Approximate values: calculated results with some random noise added.

Entry for CaMoO₄(001) [I4₁/a] grown on GeAsSe(001) [Pnna]: approximate r2SCAN+rVV10 with HSE06 band edges valence band discontinuity ΔE_v (positive if higher in CaMoO₄) = -2.29 eV.
For diffusion of the C_{O}-Va_{O} complex in zircon-type ZrSiO₄ (q=-2), we find the approximate HSE06 peak energy of the highest guest-atom jump to be about 4.14 eV.
What does approximate r²SCAN give for the lowest site segregation energy ΔE_seg of Re-doped Ru at 800 K? about 0.13 eV.
The approximate HSE06 with spin–orbit coupling value of the conduction band discontinuity ΔE_c (positive if higher in AlAs₀.₆₂₅Sb₀.₃₇₅) for the InGaAs (93.75% In)/AlAsSb (37.5% Sb) heterojunction, pseudomorphic on InP(001) is about 0.91 eV.
The approximate HSE06 value of the pair binding energy for Mg_{Hf}′′ + Sr_{Hf}× ⇌ (Mg_{Hf}-Sr_{Hf})′′ (positive = bound) for the complex formed by Mg replacing Hf and Sr replacing Hf in ferroelectric orthorhombic HfO₂ (remark: the host may rearrange around Mg_Hf–Sr_Hf(-2)) is about 0.91 eV.
The value we adopt for the approximate r²SCAN migration energy along [0 0 1] of Ar diffusing interstitially in zircon-type ZrSiO₄ (q=0) (remark: In r2SCAN a form with the displaced host atom further from the guest, or the host further rearranged, lies up to 0.2 eV below the lowest compact form) is about 0.16 eV.
The metastable (0/1-) thermodynamic transition level below the conduction band edge that approximate HSE06 assigns to the complex formed by B replacing Mg and Ga replacing Mg in MgO is 0.4 eV.
In the case of P63/mmc InSe(0001) on P-1 In4Sn3O12(001), the valence band discontinuity ΔE_v (positive if higher in InSe) from approximate r2SCAN+rVV10 with HSE06 band edges is about 2.02 eV.
According to approximate r²SCAN, the vacancy formation energy E_f for diffusion of the Ti_{Mo}-Va_{Mo} complex in Mo equals 3.1 eV.
Approximate r2SCAN with HSE06 band edges predicts the p-type SBH for a film of HfRh₃ on AlGaAs₂(001) (remark: this method failed its lab check) to be 0.92 eV.
